All results below come from a machine-learned surrogate that estimates what the named method would give; none is a calculation or measurement. Some random noise has been added.

The relaxed separation work (lower of the values for leaving the impurity on the film or on the substrate) for Rh(111)/CoSi(001) with 4.2 atoms of Ti per square nanometre between film and substrate (remark: this method has passed no lab check, and failed one on pairs that react), according to ML-predicted r2SCAN+rVV10, is 3.8 J/m².
Density functional theory with ML-predicted r2SCAN+rVV10 puts the relaxed separation work for the Mo(110)-on-CoSi(110) interface carrying H at 0.83 monolayer coverage (remark: this method has passed no lab check, and failed one on pairs that react) at about 2.0 J/m².
Going by ML-predicted r2SCAN+rVV10, the relaxed film-substrate work of separation for the Mo(110)/Mo-terminated SrMoO3(001) interface after the addition of C at a coverage of 1 ML (remark: this method has passed no lab check, and failed one on pairs that react) should be 1.9 J/m².
According to ML-predicted r2SCAN+rVV10, the work of separation (relaxed, with the impurity staying on whichever surface gives the lower energy) for Ir(111) bonded to O-terminated PtCoO2(0001) with C at 10.4 atoms per nm² in between (remark: this method has passed no lab check, and failed one on pairs that react) equals about 1.35 J/m².
For reference, the ML-predicted r2SCAN+rVV10 relaxed adhesion energy (work per area to split the interface, minimized over which surface keeps the impurity) for the Pt(111)-on-Ta3N5(110) interface carrying 8.0 atoms/nm² of F (remark: this method failed its lab check) is 1.05 J/m².
